Compound, Symmetry, Method, Vibrational free energy F_vib at T = 600 K [meV per atom]
triclinic cadmium manganese indium oxide CdMn2InO6, P1, ML-r2SCAN+U, -50
rhombohedral titanium zinc carbide Ti2ZnC, R-3m, ML-r²SCAN, -76
orthorhombic scandium indium mercury nitride Sc9In6HgN4, Cmm2, ML-r²SCAN, -125
tetragonal CsIO4, I41/a, ML-r²SCAN, -126
hexagonal BaMnCO3F2, P63/m, ML-r2SCAN+U, -60
RaZr(PO4)2, I-4m2, ML-r2SCAN+U, -21
tetragonal gallium selenide Ga2Se5, I4/m, ML-r2SCAN+rVV10, -179
BaHg2Te3, Pmc21, ML-r2SCAN+rVV10, -290
rhombohedral radium iridium oxide Ra3Ir2O9, R-3c, ML-r²SCAN, -96
monoclinic strontium hafnium platinum oxide Sr4HfPtO8, C2, ML-r²SCAN, -86
tetragonal barium actinium cobalt oxide Ba5Ac8Co4O21, I4/m, ML-r2SCAN+U, -124
SrPbGeO4, P212121, ML-r²SCAN, -91
orthorhombic Sn2Co21B3C3, Pmc21, ML-r²SCAN, -87
YAgS2, P3m1, ML-r²SCAN, -176
orthorhombic Sr8B5N10I, Imma, ML-r²SCAN, -62
cubic Eu6SiO8, Fm-3m, ML-r²SCAN, -104
cubic lanthanum manganese oxide La2Mn2O7, Fd-3m, ML-r2SCAN+U, -52
tetragonal aluminum bismuth telluride AlBiTe4, I4/m, ML-r2SCAN+rVV10, -238
rhombohedral copper rhodium titanium sulfide Cu2Rh3TiS8, R-3m, ML-r²SCAN, -102
triclinic potassium vanadium tin sulfide K2V4Sn3S12, P-1, ML-r²SCAN, -142
CaSrMgSbAs, Cmc21, ML-r2SCAN+rVV10, -177
triclinic sodium barium indium nitride NaBa4In3N6, P1, ML-r²SCAN, -133
triclinic Sr2H3Se8, P-1, ML-r2SCAN+U, -141
rhombohedral strontium bismuth tantalum oxide Sr2BiTaO6, R-3, ML-r²SCAN, -109
rhombohedral Ag2SiTeO6, R-3, ML-r²SCAN, -49
CaLa2O4, Pnma, ML-r²SCAN, -103
trigonal thallium magnesium zinc fluoride Tl3Mg2ZnF9, P-3m1, ML-r²SCAN, -140
Ga2GeO5, Pnma, ML-r²SCAN, -28
LiGe3AsTe5, Pmma, ML-r2SCAN+rVV10, -215
Nb10Sn2As8S, P4/mmm, ML-r²SCAN, -144
monoclinic Bi2SO10Mo2, C2/c, ML-r²SCAN, -63
monoclinic NiSrSe3O8, C2/m, ML-r2SCAN+U, -67